Estimates for ideal, clean interfaces

| Crystal | Theory | Remark | Work of separation [J/m²] |
|---|---|---|---|
| fcc Pd (111) covered by orthorhombic Pd3S (110) | ML-r2SCAN+rVV10 | - | 2.83 |
| triclinic CaGe2O5 (100) covered by cubic Ni3Ge (100) | ML-r2SCAN+rVV10 | this method failed a lab check: work of separation | 1.84 |
| cubic TiN (100) covered by tetragonal MnAl (001) | ML-r2SCAN+rVV10 | - | 2.17 |
| tetragonal Ti5Te4 (100) covered by cubic TmAu (110) | ML-r2SCAN+rVV10 | - | 1.13 |
| L12 VRh3 (111) covered by hcp Er (0001) | ML-r2SCAN+rVV10 | - | 4.16 |
| tetragonal Ta2Si (112) covered by MAX-phase Ti2AlN (0001) | ML-r2SCAN+rVV10 | - | 4.76 |
| Fm-3m Ag(111) on Pnma IrSi(101) | ML-r2SCAN+rVV10 | - | 2.32 |
| Pd (111) deposited on MgTiO3 (0001) | ML-r2SCAN+rVV10 | this method failed a lab check: a work of adhesion's change between two substrates | 0.99 |
| Fm-3m Ir(110) on Pm-3m MgPd(111) | ML-r2SCAN+rVV10 | - | 4.2 |
| cubic Mg2Sn (111) covered by monoclinic Ta2O5 (100) | ML-r2SCAN+rVV10 | - | 0.87 |
| chalcopyrite-type CuPN2 (101) covered by L10 NbIr (110) | ML-r2SCAN+rVV10 | this method failed a lab check: work of separation | 3.96 |
| tetragonal ZnF2 (101) covered by cubic ScPt (110) | ML-r2SCAN+rVV10 | this method failed a lab check: work of separation | 1.84 |
| tetragonal Sr2TiO4 (001) covered by bcc Li (110) | ML-r2SCAN+rVV10 | this method failed a lab check: work of separation | 0.93 |
| P6/mmm NdGa2(10-12) on Fd-3m ZnGa2O4(100) | ML-r2SCAN+rVV10 | this method failed a lab check: work of separation | 2.99 |
| Pm-3m AuZn(110) on F-43m GaAs(110) | ML-r2SCAN+rVV10 | this method failed a lab check: work of separation | 1.39 |
| monoclinic Co2Al9 (101) covered by α-Pt2Si (112) | ML-r2SCAN+rVV10 | - | 3.2 |
| zircon-type GdVO4 (100) covered by delafossite PtCoO2 (01-12) | ML-r2SCAN+rVV10 | this method failed a lab check: work of separation | 1.27 |
| monoclinic Nb2Se3 (10-1) covered by bcc Nb (100) | ML-r2SCAN+rVV10 | - | 2.55 |
| cubic PdCu3 (110) covered by fcc Pb (100) | ML-r2SCAN+rVV10 | - | 2.39 |
| rhombohedral RbSmS2 (10-11) covered by orthorhombic AlGaN2 (110) [wurtzite (10-10)] | ML-r2SCAN+rVV10 | - | 0.81 |
| rhombohedral KErS2 (0001) covered by hexagonal Nb2GaC (0001) | ML-r2SCAN+rVV10 | this method failed a lab check: work of separation | 0.49 |
| tetragonal TaAs (101) covered by hexagonal Ti2AlC (0001) | ML-r2SCAN+rVV10 | - | 3.96 |
| hexagonal Ni3N (0001) covered by α-W (111) | ML-r2SCAN+rVV10 | - | 5.24 |
| AgMg (110) deposited on MoN (10−10) | ML-r2SCAN+rVV10 | this method has passed no lab check, and failed one on pairs that react | 2.02 |